Estimated by a model fitted to DFT

crystal, theory, remark, work of separation [J/m^2]
CuSe₂(001) on Li₂Te(111), surrogate r²SCAN+rVV10, this method failed a lab check: work of separation, 0.39
LiGa(111) on BaO₂H₂(001), surrogate r²SCAN+rVV10, this method failed a lab check: work of separation, 0.94
P63/mmc Ti2GaN(0001) on I4/mmm RbAgO(101), surrogate r²SCAN+rVV10, this method failed a lab check: work of separation, 2.99
Hf(101̄1) on Pd₄Se(100), surrogate r²SCAN+rVV10, -, 4.87
FeNi₃(110) on SrMg(100), surrogate r²SCAN+rVV10, -, 2.72
InTe(100) on Ga(100), surrogate r²SCAN+rVV10, -, 0.8
SnO₂(100) (rutile type)–Al(111) interface, surrogate r²SCAN+rVV10, this method failed a lab check: a work of adhesion's change between two substrates, 3.29
Y₂C₃(100) on Al(110), surrogate r²SCAN+rVV10, -, 1.76
TaSb₂(001) on HfSe₂(0001), surrogate r²SCAN+rVV10, this method failed a lab check: work of separation, 1.12
ZrC(100) on ZrIr₃(111), surrogate r²SCAN+rVV10, -, 3.17
Ta₂Si(112) (CuAl2 type)–Sc(0001) interface, surrogate r²SCAN+rVV10, "this method has passed no lab check, and failed one on pairs that react", 3.78
I4/mmm ZrAl3(101) on Pm-3m BaNbO3(110), surrogate r²SCAN+rVV10, -, 1.74
Sr(101̄1) on Pd₂Ge(101̄0), surrogate r²SCAN+rVV10, -, 2.17
ZnTiO₃(101̄4) (ilmenite type)–Pb(001) interface, surrogate r²SCAN+rVV10, this method failed a lab check: a work of adhesion's change between two substrates, 0.49
NiSi₂(111) on fcc Co(111), surrogate r²SCAN+rVV10, -, 3.48
B-terminated MoB₂(0001) (rhombohedral MoB₂ type)–K(110) interface, surrogate r²SCAN+rVV10, "this method has passed no lab check, and failed one on pairs that react", 1.67